Q: What does ML-hybrid DFT (HSE06) give for Rb3LiSe2 [P-3]?
A: The estimated VBM–CBM gap is 2.73 eV.

Task: estimate the ML-r2SCAN+U result for orthorhombic Cu₂NiO₃ [Pmmn].
Answer: bulk modulus B0 136 GPa